Machine-learning estimates, not calculations

Within ML-estimated HSE06, a Se-on-O substitution paired with a Lu-on-Hf substitution in monoclinic HfO₂ [P2₁/c] is found to have an E_bind ((Lu_Hf–Se_O)••• from Lu_Hf′ + Se_O••••, isolated defects minus complex) of 1.29 eV.